Estimates, from a fitted model

Columns: ML-estimated shear modulus [gigapascals]; ML-estimated room-temperature thermal conductivity [W/(m K)]; ML-estimated Debye temperature [K]; ML-estimated Vickers hardness H_V [GPa]; ML-estimated melting temperature [K]
Hf2GaCo = 64 13.6 290 7.4 1662
La₂₆Mn₃Pb₆ = 20 1.35 150 1.4 1248
ZrMo₁.₉Fe₀.₁ = 66 36.5 350 7.1 2289
Al₄Ag₃ = 34 66 320 3.4 903
Y₂Ni₃B₆ = 120 25.4 630 17 1937
CsCd0.94Ca0.06F3 = 27 2.02 280 1.6 1173
Nd₂SrFe₂S₇ [No. 139] = 30 1.34 290 2.9 1539
Rb₄BaDy₂CdS₇ = 18 0.84 220 1.7 1432
Nd₂BaAl₂S₇ = 30 0.85 300 3.6 1518
Zr₂GaNi₂Sb = 68 6.2 380 7.2 1674
Yb₅Sn₁₄Co₄ = 36 8.6 220 3.2 1079
H₄CuSO₆ = 20 2.38 400 2.8 637
CdInAgS₃ = 16 1.09 200 1.6 1241
HoGe₂Cl₂ = 19 10.2 230 1.8 1013
Fe₃Al₀.₉₉Ga₀.₁₁C₁.₈ = 90 7.8 550 7.9 1508
AgCrSiPtO₆ = 66 3.15 410 11 1510